Estimated by a model fitted to DFT

monoclinic hafnia, Te(O)-V(O) by ML-hybrid DFT (HSE06) => binding energy for Te(O)⁰ + V(O)⁺ → (Te(O)–V(O))⁺ (positive if bound) 1.31 eV